Crystal  Symmetry  Method  Predicted Eg [eV]
Zn4GaAl5  C2/m  ML-DFT (r2SCAN)  0.0